# Neural-network predictions for real and hypothetical materials (not first-principles results)

crystal; symmetry; functional; remark; predicted V(dE_g/dV) [eV]
Lu2WO6; P42/mnm; ML-DFT-r2SCAN; -; -2.08
KErBr4; P2/c; ML-r2SCAN+rVV10; 4f levels left out; 1.63
Sn10H12Br2LiN4O2; P-1; ML-r2SCAN+rVV10; -; 2.27
MgNi5RuPb2O13; Pc; ML-r2SCAN+U; -; 0.85
HgCd2TeS2; Cmc21; ML-r2SCAN+rVV10; -; -2.38
LaCo3O6; C2/m; ML-r2SCAN+U; -; -0.63
Sr2MgBr6; P-3m1; ML-DFT-r2SCAN; -; 0.03
B18H12ClCu2N4O2; Ama2; ML-r2SCAN+rVV10; -; 0.34